Estimates for ideal, clean interfaces

When the ThTe(111)/YPtSb(100) interface is calculated with ML-predicted r2SCAN+rVV10 (remark: this method failed a lab check: work of separation), the work of separation (WoS) is 2.11 J m⁻².

When a Ca(111) coating on MoB(110) is calculated with ML-predicted r2SCAN+rVV10 (remark: this method has passed no lab check, and failed one on pairs that react), the interfacial cleavage energy is 2.46 J m⁻².

When the NbP(101)/InSe(0001) (P6_3/mmc) interface is calculated with ML-predicted r2SCAN+rVV10 (remark: this method failed a lab check: work of separation), the work of separation (WoS) is 0.67 J m⁻².

When the HfSi(210)/ZrC(100) interface is calculated with ML-predicted r2SCAN+rVV10, the work of separation (WoS) is 2.12 J m⁻².

When a TiAl(101) coating on RuSi(110) is calculated with ML-predicted r2SCAN+rVV10 (remark: this method has passed no lab check, and failed one on pairs that react), the interfacial cleavage energy is 3.67 J m⁻².

We ran ML-predicted r2SCAN+rVV10 on the Nb3Si2(110)/KZnF3(110) interface (remark: this method failed a lab check: work of separation) and found that its work of separation (WoS) is 1.68 J m⁻².

When CuPd(110) on LaOBr(001) (matlockite structure) is calculated with ML-predicted r2SCAN+rVV10 (remark: this method failed a lab check: a work of adhesion's change between two substrates), the interfacial cleavage energy is 0.58 J m⁻².

We ran ML-predicted r2SCAN+rVV10 on the CoAl(110)/La2TiO5(100) interface (remark: this method failed a lab check: work of separation) and found that its work of separation (WoS) is 1.52 J m⁻².

We ran ML-predicted r2SCAN+rVV10 on the Mg(10-11)/NbAs(103) interface and found that its work of separation (WoS) is 1.87 J m⁻².

When the Ru4Si3(001)/SeO2(100) interface is calculated with ML-predicted r2SCAN+rVV10 (remark: this method failed a lab check: work of separation), the work of separation (WoS) is 1.31 J m⁻².

We ran ML-predicted r2SCAN+rVV10 on the Ni3Sn4(20-1)/CaSO4(001) interface (remark: this method failed a lab check: work of separation) and found that its work of separation (WoS) is 0.29 J m⁻².

When the Ag(100)/ThRh3(111) interface is calculated with ML-predicted r2SCAN+rVV10, the work of separation (WoS) is 2.56 J m⁻².

When the YCu5(10-10)/BaBr2(100) interface is calculated with ML-predicted r2SCAN+rVV10 (remark: this method failed a lab check: work of separation), the work of separation (WoS) is 0.58 J m⁻².

When P21 Te2O5(10-1) on R-3c RhF3(01-12) is calculated with ML-predicted r2SCAN+rVV10, the work of separation (WoS) is 1.1 J m⁻².

We ran ML-predicted r2SCAN+rVV10 on Im-3m W(110) on Fm-3m ThN(100) and found that its work of separation (WoS) is 2.71 J m⁻².

We ran ML-predicted r2SCAN+rVV10 on the Co2MnSi(110)/YPt2(110) interface and found that its work of separation (WoS) is 3.35 J m⁻².